Estimates for ideal, clean interfaces

Formula  Method  Remark  Work of separation [J/m²]
Pnma PtSi(100) on R-3m NaInSe2(01-12)  ML-estimated r²SCAN+rVV10  this method failed a lab check: work of separation  0.96